A fitted model's guesses for possibly hypothetical materials

Crystal, Symmetry, Theory, Interband ε2 (3 eV)
Mn4W3Rh, Pmmm, ML-r²SCAN, 22.4
SrDyPd2P2, C2/m, ML-r²SCAN, 7.9
Cu2PtAs, Cmcm, ML-r²SCAN, 12.9
V3CP, Cmcm, ML-r²SCAN, 13.7